Surrogate-model predictions:

ML-r2SCAN+U run on monoclinic Mn7O14Si3 (P21, no. 4), evaluated at temperature T = 300 K finished: lattice thermal conductivity κl in the absence of isotopic disorder = 2.3 W/(m K)
ML-DFT (r2SCAN) run on amorphous HfO2 with a crystalline Ta3HfC4 overlayer (remark: a learned potential made the glass; this method failed a lab check) finished: metal gate effective work function = 3.9 eV
ML-DFT (r2SCAN) run on rhombohedral B3O9Sr3Y (R-3, no. 148), evaluated at temperature T = 300 K finished: lattice thermal conductivity κl in the absence of isotopic disorder = 1.2 W/(m K)
ML-r2SCAN+U run on rhombohedral Ce(HCO2)3 (R3m, no. 160) (remark: without LO-TO splitting) finished: highest Γ-point phonon frequency = 3125 1/cm
ML-DFT (r2SCAN) run on orthorhombic GaMg2Zn (Amm2, no. 38) finished: bulk modulus K = 56 GPa
ML-r2SCAN with HSE06's shift run on amorphous Si92Ga8 oxynitride with 7% N (remark: a learned potential made the glass; this method failed a lab check) finished: predicted optical band gap Eg from the Tauc plot = 6.1 eV
ML-DFT (PBEsol) run on monoclinic C3CrWY2 (Cm, no. 8) finished: bulk modulus K = 165 GPa
ML-DFT (r2SCAN) run on Mg (Fm-3m), dilute Mn solute finished: dissolution energy from the elemental solute = 0.4 eV